Estimates, from a fitted model

Columns: ML-estimated band-gap energy [eV]; ML-estimated energy of formation [eV atom⁻¹]; ML-estimated bulk modulus [GPa]
Be0.2Ca0.8O: 6.50 -3.2 120
Cs1.96Tl0.04SrSnS4: 3.18 -1.4 21
Ba3Er0.05Fe0.95S4Cl: 1.64 -2.0 41
La1.9Y0.1SnSe5: 0.83 -1.6 64
CdBiO0.2S1.8Br: 1.87 -0.70 39
CdMg4Se4S: 3.32 -1.4 52
Bi1.95Ga0.05Te3: 0.22 -0.17 34
CuAl0.88Ga0.12Te2: 1.91 -0.45 53
Ba3P2S8 (P213): 3.39 -1.5 36
HoV2AlO8: 3.30 -3.0 140
Ba3Ag2(SiS4)2: 3.19 -1.5 45
FeSF (P4/nmm): 1.76 -1.4 65
Ba2As1.75Se5Bi0.25: 1.35 -1.1 30
Hf3W2Se3O9: 1.87 -2.5 71
Er2Ru2O1.75S5.25 (Fd-3m): 0.49 -1.6 110
Rb3P0.4N0.6 (Fm-3m): 0.80 -0.12 14